Crystal & Space group & Case & Method & Remark & Result \\
\hline
Ba3SrAu3 & P21/m & - & ML-r2SCAN & - & intraband plasma frequency 2.1 eV \\
Y4O4S3 & No. 38 & - & ML-r2SCAN & - & electronic part of the relative permittivity at the r²SCAN level 5.6 \\
NiCrO4 & No. 13 & - & ML-PBEsol+U & without LO-TO splitting & highest phonon wavenumber at q = 0 (without LO–TO splitting) 800 cm^-1 \\
Bi2CuVO6 & No. 14 & - & ML-r2SCAN+U & - & predicted bandgap energy 1.1 eV \\
Y2Ag7Al3 & P2/m & - & ML-r2SCAN & - & predicted bandgap energy 0.0 eV \\
ZrTiO4 & C2/c & Zr vacancy, in the growth that favours it most & ML-r2SCAN with HSE06 band edges & further charges may be stable & formation energy with the Fermi level at midgap 3.6 eV \\
Au2SiTe3 & No. 9 & (010) face & ML-r2SCAN+rVV10 & - & E_surf 0.4 J/m^2 \\
Ag2V4O11 & C2/m & Cl on O's site & ML-HSE06 & further charges may be stable & E(0/+1) - E_VBM 1.5 eV \\
a-Al0.52Ti0.36Nb0.12O1.8 & - & - & ML-r2SCAN+rVV10 & a learned potential made the glass & elastic modulus (E) 136 GPa \\
TiPd6Sb & P4/mmm & - & ML-r2SCAN & - & predicted bandgap energy 0.0 eV \\
crystalline CrTa in contact with a-HfO2, interfacial oxygen 2 nm⁻² & - & - & ML-r2SCAN & a learned potential made the glass; this method failed a lab check & effective gate work function φ_m,eff 3.9 eV \\
YCrSeO6 & No. 163 & - & ML-r2SCAN & - & high-frequency dielectric constant 4.4 \\
Ca2PrFeO6 & No. 7 & - & ML-r2SCAN & - & hole mass 8 mₑ \\
Ta4Co5As5 & No. 82 & Te_As & ML-r2SCAN with HSE06 band edges & further charges may be stable & E(0/+1) - E_VBM 1.9 eV \\
a-Si0.51Zr0.25B0.15Mg0.09O1.835 & - & - & ML-r2SCAN+rVV10 & a learned potential made the glass & elastic modulus (E) 72 GPa \\
V2SiO4 & No. 51 & - & ML-r2SCAN & without LO-TO splitting & highest phonon wavenumber at q = 0 (without LO–TO splitting) 880 cm^-1 \\